Rough figures, taken from calculations and perturbed at random

Task: estimate the approximate DFT-HSE06 result for a N<sub>O</sub>-H<sub>i</sub> pair in baddeleyite-type HfO<sub>2</sub> (remark: the host may rearrange around N_O–H_i(+5); N_O–H_i(+5) may not be converged).
Answer: binding energy (positive if they attract) (N_O(+4) + H_i(+1) → N_O–H_i(+5)) -0.9 eV

Task: estimate the approximate DFT-HSE06 result for Hf on Al's site next to Hf on Al's site in alpha-Al2O3 (R-3c) (remark: some electrons of Hf_Al–Hf_Al(-3) may be the host's own; some electrons of Hf_Al(-2) may be the host's own).
Answer: binding energy (positive if they attract) (Hf_Al(-2) + Hf_Al(-1) → Hf_Al–Hf_Al(-3)) 1.77 eV